Estimates from a network trained on simulations for possibly hypothetical materials (not calculations).

When amorphous tin-zirconium-silicon (58 at.% Sn, 32 at.% Zr and 10 at.% Si) is calculated with ML-r2SCAN with HSE06's shift (remark: a learned potential made the glass; this method failed a lab check), the estimated optical band gap (Tauc) is 1.85 eV.
We ran ML-r2SCAN with HSE06's shift on non-crystalline germanium-arsenic-phosphorus-selenium (18 at.% Ge, 22 at.% As, 26 at.% P and 34 at.% Se) (remark: a learned potential made the glass; this method failed a lab check) and found that its estimated optical band gap (Tauc) is 1.19 eV.
We ran ML-r2SCAN with HSE06's shift on amorphous B33Sr31P19Al17 oxide (remark: a learned potential made the glass; this method failed a lab check) and found that its estimated optical band gap (Tauc) is 6.70 eV.
We ran ML-r2SCAN with HSE06's shift on non-crystalline Pb₂₉Ba₁₁.₂Ge₆.₅O₅₃.₃ (remark: a learned potential made the glass; this method failed a lab check) and found that its estimated optical band gap (Tauc) is 2.69 eV.
We ran ML-r2SCAN with HSE06's shift on non-crystalline Al₁₅.₁Zr₁₂La₁₁.₆O₅₅.₈N₅.₅ (remark: a learned potential made the glass; this method failed a lab check) and found that its estimated optical band gap (Tauc) is 4.38 eV.
We ran ML-r2SCAN with HSE06's shift on non-crystalline Si₁₃.₈Hf₁₃.₄La₁₂.₂O₃₅.₇N₂₄.₈ (remark: a learned potential made the glass; this method failed a lab check) and found that its estimated optical band gap (Tauc) is 3.85 eV.
We ran ML-r2SCAN with HSE06's shift on non-crystalline Zr₁₆La₁₁.₁Hf₅.₇Al₂.₉O₆₄.₃ (remark: a learned potential made the glass; this method failed a lab check) and found that its estimated optical band gap (Tauc) is 5.29 eV.
We ran ML-r2SCAN with HSE06's shift on non-crystalline Al₃₀.₄Sr₆.₅Ti₃.₇O₅₉.₄ (remark: a learned potential made the glass; this method failed a lab check) and found that its estimated optical band gap (Tauc) is 4.60 eV.
When amorphous Hf61Mg39 oxide is calculated with ML-r2SCAN with HSE06's shift (remark: a learned potential made the glass; this method failed a lab check), the estimated optical band gap (Tauc) is 5.59 eV.
When non-crystalline Sn₂₈.₈In₅.₅O₆₅.₈ is calculated with ML-r2SCAN with HSE06's shift (remark: a learned potential made the glass; this method failed a lab check), the estimated optical band gap (Tauc) is 2.14 eV.
We ran ML-r2SCAN with HSE06's shift on amorphous Ge37B34Si29 oxide (remark: a learned potential made the glass; this method failed a lab check) and found that its estimated optical band gap (Tauc) is 5.91 eV.
When a-Al0.93Si0.07O0.969N0.377 is calculated with ML-r2SCAN with HSE06's shift (remark: a learned potential made the glass; this method failed a lab check), the estimated optical band gap (Tauc) is 4.73 eV.